These calculated values have been blurred a little, so none is exact

approximate HSE06 run on InGaZnO4 (P2/m), Hf_In-Zn_Ga pair, an ordered alloy finished: binding energy evaluated at mid-gap = 0.36 eV
approximate HSE06 run on wurtzite GaN, nearest-neighbour pair of B substituting for Ga and one B atom in place of a host Ga atom finished: binding energy, neutral complex from neutral partners = 0.5 eV
approximate HSE06 run on alpha-Al2O3 (R-3c), complex of hafnium on the aluminum site and a missing aluminum atom (remark: v_Al can rearrange into a lower defect) finished: energy released by the reaction Hf_Al(+1) + v_Al(-3) → Hf_Al–v_Al(-2) = 1.75 eV
approximate HSE06 run on baddeleyite-type HfO2, nearest-neighbor pair of a Cu_i interstitial and S in place of one O atom (remark: a level of S_O–Cu_i may be missing) finished: binding energy (positive if they attract) (S_O(0) + Cu_i(+2) → S_O–Cu_i(+2)) = 0.19 eV
approximate HSE06 run on 4H-SiC, Si on C's site next to interstitial O (remark: the host may rearrange around Si_C–O_i(+4); Si_C–O_i(+4) may not be converged) finished: binding energy (positive if they attract) (Fermi level at the valence band's top) = 3.46 eV
approximate HSE06 run on β-Si3N4, C at a N site paired with substitutional Mg on the Si sublattice (remark: C_N–Mg_Si can rearrange into a lower defect) finished: energy lowering upon pairing, C_N(0) + Mg_Si(-1) → C_N–Mg_Si(-1) = 0.44 eV
approximate HSE06 run on germanium, Ga on the Ge site paired with Sn in place of one Ge atom finished: binding energy in the neutral charge state = 0.01 eV
approximate HSE06 run on bulk 2H-MoS2, F_S substitutional defect directly beside the P-on-S substitution finished: reaction energy gain for F_S(0) + P_S(-1) → F_S–P_S(-1) = -0.08 eV
approximate HSE06 run on α-quartz SiO2, magnesium replacing a silicon atom beside magnesium substituting for silicon (remark: Mg_Si–Mg_Si can rearrange into a lower defect; the host may rearrange around Mg_Si(+1); a lower state of Mg_Si(+1) may be missing) finished: binding energy when E_F lies at the valence band's top = 1.74 eV
approximate HSE06 run on bulk 2H-WSe2, complex of substitutional Cl on the Se sublattice and a Mo_W substitution finished: equilibrium binding energy at the conduction band's bottom = 0.38 eV
approximate HSE06 run on diamond cubic Si (Fd-3m), one Sn atom in place of a host Si atom and an empty Si lattice site on neighbouring sites finished: stabilization energy of the pair in Sn_Si(0) + v_Si(+1) → Sn_Si–v_Si(+1) = 1.7 eV